At the ML-r2SCAN level, HoAg2Si2 in I4/mmm, tetragonal shows a shear modulus of 58 GPa.